Approximate values from a learned model for possibly hypothetical materials:

[ML-r²SCAN] PdHf6Ag2 [C2/m]: heat of formation = -0.17 eV/atom
[ML-r²SCAN] Ga3Ir/amorphous alumina gate stack (remark: a learned potential made the glass; this method failed a lab check): effective work function = 3.84 eV
[an ML model of a learned potential] amorphous Ga12Si15Te56Se17: density ρ = 4.65 g/cm3
[ML-r2SCAN+rVV10] La2Ga2Sc [P4/mbm], (210) slab: γ_surf = 1.24 J/m^2
[ML-r²SCAN] amorphous Si98Zr2 oxynitride with 16% N (remark: a learned potential made the glass): εs = 4.59
[ML-r²SCAN] La7YAl8O24 [Pm-3m]: K0 = 215 GPa
[ML-r²SCAN] amorphous Si0.69Ta0.19Y0.12O1.262N0.515 (remark: a learned potential made the glass): predicted gap with tail states = 2.74 eV
[ML-r²SCAN] V in Ti at 800 K: intergranular segregation free energy = -0.24 eV
[ML-HSE06 with spin–orbit coupling] InAs1−xPx (x = 0.4375)/AlAs1−xSbx (x = 0.8125) interface, (001) orientation, at the in-plane lattice constant of AlAs0.375Sb0.625 (remark: this method failed a lab check): CBO (AlAs0.1875Sb0.8125 − InAs0.5625P0.4375) = 1.01 eV
[ML-r2SCAN with HSE06's shift] amorphous (HfO2)0.675(La2O3)0.205(SrO)0.12 (remark: a learned potential made the glass; this method failed a lab check): predicted Tauc band gap = 5.44 eV
[ML-r²SCAN] amorphous (SiO2)0.87(SrO)0.13 (remark: a learned potential made the glass): per-atom formation energy = -2.97 eV/atom
[ML-r2SCAN+rVV10] Ag2CdGeTe4 [Pna2_1], (100) slab: ionization energy = 5.20 eV
[ML-r2SCAN+rVV10] CuPd(110) bonded to fluorite-type barium fluoride (111) (remark: this method failed a lab check): interfacial work of separation = 0.60 J/m^2
[ML-r2SCAN+rVV10 with HSE06 band edges] ordered Mg0.5Zn0.5Te [I-42d], Zr dopant on a Zn site (remark: further charges may be stable): trap level Et − Ev (0/+) = 1.60 eV
[ML-r²SCAN] amorphous (SiO2)0.701(B2O3)0.149(Al2O3)0.078(Li2O)0.071 (remark: a learned potential made the glass): εs = 4.46
[ML-r2SCAN+U] NaRbNi2Cr3O12 [P213]: shear elastic modulus = 37.6 GPa